{"formula": "ZrTiInN", "sg": "P-3m1, No. 164", "xc": "ML-r²SCAN", "formation energy [eV atom⁻¹]": -1.19}
{"formula": "In0.5625Ga0.4375As0.3125P0.6875/In0.1875Ga0.8125As0.3125P0.6875 heterojunction, pseudomorphic on GaAs0.3125P0.6875(001)", "xc": "ML-HSE06 with spin–orbit coupling", "remark": "this method failed a lab check", "valence band lineup (first layer measured from the second layer) [eV]": 0.14}
{"formula": "NaLiSc2Te4", "sg": "R3m", "xc": "ML-r²SCAN", "G [GPa]": 20.1}
{"formula": "Au(110)/NaInS2(10-14) Schottky contact", "xc": "ML-r²SCAN+rVV10 with HSE06 band edges", "remark": "this method failed a lab check", "Schottky barrier height for electrons [eV]": 0.65}